{"compound": "Ru(0001)/BaO-ended BaTiO3(001)", "method": "ML-r2SCAN+rVV10", "remark": "this method failed a lab check", "Young's contact angle [°]": 141}
{"compound": "Y(0001)/LaScO3(010)", "method": "ML-r2SCAN+rVV10", "remark": "this method failed a lab check", "Young's contact angle [°]": 17}
{"compound": "Pt(001)/MoSi2(101)", "method": "ML-r2SCAN+rVV10", "remark": "this method failed a lab check", "Young's contact angle [°]": 17}
{"compound": "Ir(111) on Hf-ended HfB2(0001) (aluminium diboride structure)", "method": "ML-r2SCAN+rVV10", "remark": "this method failed a lab check", "Young's contact angle [°]": 3}
{"compound": "Al(001) on Y2SiO5(001) (X2 oxyorthosilicate structure)", "method": "ML-r2SCAN+rVV10", "remark": "this method failed a lab check", "Young's contact angle [°]": 96}
{"compound": "CuAu(101)/β-silicon nitride-structured Si3N4(0001)", "method": "ML-r2SCAN+rVV10", "remark": "this method failed a lab check", "Young's contact angle [°]": 89}
{"compound": "NiAl(110)/MoN-ended MoN(11−20)", "method": "ML-r2SCAN+rVV10", "remark": "this method failed a lab check", "Young's contact angle [°]": 58}
{"compound": "Ce(111) on N-ended MoN(11−20) (δ-MoN structure)", "method": "ML-r2SCAN+rVV10", "remark": "this method failed a lab check", "Young's contact angle [°]": 6}
{"compound": "Ag(001) on MgB2(10−11) (aluminium diboride structure)", "method": "ML-r2SCAN+rVV10", "remark": "this method failed a lab check", "Young's contact angle [°]": 60}
{"compound": "Ti(0001)/Si-ended La2SiO5(010)", "method": "ML-r2SCAN+rVV10", "remark": "this method failed a lab check", "Young's contact angle [°]": 103}
{"compound": "Cd(0001)/LiF(110)", "method": "ML-r2SCAN+rVV10", "remark": "this method failed a lab check", "Young's contact angle [°]": 100}
{"compound": "Cu(111)/Zr-ended ZrB2(0001)", "method": "ML-r2SCAN+rVV10", "remark": "this method failed a lab check", "Young's contact angle [°]": 0}